Estimated by a model fitted to DFT

{"compound": "film of L10 NbIr(101) on monoclinic In2Ge2O7(110)", "method": "surrogate r2SCAN+rVV10", "remark": "this method failed a lab check: work of separation", "work of separation [J/m²]": 2.38}
{"compound": "film of fcc Ni(100) on orthorhombic GeS(100)", "method": "surrogate r2SCAN+rVV10", "remark": "this method failed a lab check: work of separation", "work of separation [J/m²]": 1.94}
{"compound": "film of rhombohedral Bi(0001) on tetragonal Ni2B(101)", "method": "surrogate r2SCAN+rVV10", "work of separation [J/m²]": 1.53}
{"compound": "film of orthorhombic IrGe(011) on fcc Pd(111)", "method": "surrogate r2SCAN+rVV10", "work of separation [J/m²]": 3.29}
{"compound": "film of hexagonal ScB2(10-11) on cubic TmMg(110)", "method": "surrogate r2SCAN+rVV10", "work of separation [J/m²]": 2.75}
{"compound": "Cmcm TiSi2(010) on R-3m NaRhO2(10-14)", "method": "surrogate r2SCAN+rVV10", "remark": "this method failed a lab check: work of separation", "work of separation [J/m²]": 2.88}
{"compound": "film of hexagonal AuSn(0001) on hexagonal TaB2(10-11)", "method": "surrogate r2SCAN+rVV10", "work of separation [J/m²]": 2.09}
{"compound": "Fe(110) on RuO2(110)", "method": "surrogate r2SCAN+rVV10", "remark": "this method has passed no lab check, and failed one on pairs that react", "work of separation [J/m²]": 3.63}
{"compound": "Sc(0001) on Li2O(111)", "method": "surrogate r2SCAN+rVV10", "remark": "this method failed a lab check: a work of adhesion's change between two substrates", "work of separation [J/m²]": 0.82}
{"compound": "R-3c Al2O3(0001) on R-3m Cs2O(0001)", "method": "surrogate r2SCAN+rVV10", "work of separation [J/m²]": 1.23}
{"compound": "I4/m Ti5Se4(110) on Fm-3m Co2MnSi(111)", "method": "surrogate r2SCAN+rVV10", "work of separation [J/m²]": 2.33}
{"compound": "film of fcc Co(111) on cubic LaZn(100)", "method": "surrogate r2SCAN+rVV10", "work of separation [J/m²]": 3.15}
{"compound": "P41212 Ti5Si4(101) on P-4m2 InGaSb2(100) [zincblende (110)]", "method": "surrogate r2SCAN+rVV10", "remark": "this method failed a lab check: work of separation", "work of separation [J/m²]": 1.96}
{"compound": "film of 1T'-MoTe2(001) on orthorhombic GeS(100)", "method": "surrogate r2SCAN+rVV10", "remark": "this method failed a lab check: work of separation", "work of separation [J/m²]": 0.33}
{"compound": "film of bcc Mo(111) on trigonal BeF2(10-10)", "method": "surrogate r2SCAN+rVV10", "remark": "this method failed a lab check: work of separation", "work of separation [J/m²]": 0.8}
{"compound": "film of cubic CaTe(100) on rhombohedral Ba2PCl(10-14)", "method": "surrogate r2SCAN+rVV10", "work of separation [J/m²]": 0.87}
{"compound": "film of cubic YB6(110) on orthorhombic YGe(010)", "method": "surrogate r2SCAN+rVV10", "work of separation [J/m²]": 2.47}
{"compound": "film of δ-Ni2Si(100) on tetragonal NbAs(001)", "method": "surrogate r2SCAN+rVV10", "work of separation [J/m²]": 4.29}
{"compound": "V(110) on GaN(11−20)", "method": "surrogate r2SCAN+rVV10", "remark": "this method failed its lab check", "work of separation [J/m²]": 3.43}
{"compound": "Zr(0001) on Ca-ended CaSnO3(010)", "method": "surrogate r2SCAN+rVV10", "remark": "this method failed a lab check: a work of adhesion's change between two substrates", "work of separation [J/m²]": 1.99}
{"compound": "film of fcc Pb(100) on tetragonal NbAs(001)", "method": "surrogate r2SCAN+rVV10", "work of separation [J/m²]": 2.56}
{"compound": "Ir(001) on N-ended Ta2N(0001) (ε-Fe2N structure)", "method": "surrogate r2SCAN+rVV10", "remark": "this method has passed no lab check, and failed one on pairs that react", "work of separation [J/m²]": 3.43}
{"compound": "Pm-3m FeRh(100) on C2/c Cu6Sn5(100)", "method": "surrogate r2SCAN+rVV10", "work of separation [J/m²]": 2.98}
{"compound": "film of spinel Mg2GeO4(111) on hexagonal Ba4Ta2O9(0001)", "method": "surrogate r2SCAN+rVV10", "work of separation [J/m²]": 1.65}